Output of a DFT surrogate for known or invented materials.

When rhombohedral Hf7 Os4 Pd12 Sr1 [R-3m] is calculated with ML-r²SCAN, the bulk elastic modulus is 168 GPa. When Fe19NiAl15 [I4] is calculated with ML-r²SCAN, the bulk elastic modulus is 139 GPa. We ran ML-r²SCAN on cubic B14 Ni2 Ta5 [P-43n] and found that its bulk elastic modulus is 291 GPa. We ran ML-r²SCAN on orthorhombic Au1 Ga2 La1 [Cmcm] and found that its bulk elastic modulus is 86 GPa. When orthorhombic As1 Bi1 Rh2 [Pmmn] is calculated with ML-r²SCAN, the bulk elastic modulus is 144 GPa. We ran ML-r²SCAN on Pd4AgPb [C2/m] and found that its bulk elastic modulus is 141 GPa. We ran ML-r²SCAN+rVV10 on rhombohedral Ge3 I2 S2 [R-3m] and found that its bulk elastic modulus is 29.5 GPa. We ran ML-r²SCAN on orthorhombic Ga3 Ge1 Sb6 Sc6 Ti3 [Amm2] and found that its bulk elastic modulus is 87 GPa. When triclinic C16 Ca1 Sc7 Ta8 [P-1] is calculated with ML-r²SCAN, the bulk elastic modulus is 230 GPa. When orthorhombic K1 La1 Nb4 O12 [Pmc2_1] is calculated with ML-r²SCAN, the bulk elastic modulus is 115 GPa. We ran ML-r²SCAN on monoclinic Ag1 Ge3 Pt4 Rh4 Zn4 [Cm] and found that its bulk elastic modulus is 186 GPa. When rhombohedral Au3 Cu4 Te8 Ti1 [R-3m] is calculated with ML-r²SCAN+rVV10, the bulk elastic modulus is 62 GPa. When tetragonal Ca1 O6 Pb1 Te1 [P4_2nm] is calculated with ML-r²SCAN+rVV10, the bulk elastic modulus is 147 GPa. We ran ML-r²SCAN on cubic Ge1 O8 Sn6 [F-43m] and found that its bulk elastic modulus is 37.0 GPa. We ran ML-r²SCAN on Ni2TeO6 [P312] and found that its bulk elastic modulus is 149 GPa. When trigonal Ca3 S1 Te2 [P-3m1] is calculated with ML-r²SCAN+rVV10, the bulk elastic modulus is 47.4 GPa.